| formula | symmetry | system | method | diffusion energy barrier [eV] |
|---|---|---|---|---|
| AgPd | R3c | Pd migration by the interstitial mechanism, path: the easiest | ML-r²SCAN on a learned potential's paths | 0.35 |